# A fitted model's guesses for materials that may not exist (not simulated directly)

ML-r²SCAN run on 69.3HfO2·30.7B2O3 glass (remark: a learned potential made the glass) finished: dielectric constant κ (static) = 11.5
ML-r²SCAN run on 78In2O3·12Ta2O5·10La2O3 glass (remark: a learned potential made the glass) finished: dielectric constant κ (static) = 18.4
ML-r²SCAN run on Si6B53N8H33 glass (mass density 2.345 g cm⁻³) (remark: a learned potential made the glass) finished: dielectric constant κ (static) = 11.2
ML-r²SCAN run on Al12Te51Se37 glass (remark: a learned potential made the glass) finished: dielectric constant κ (static) = 23.7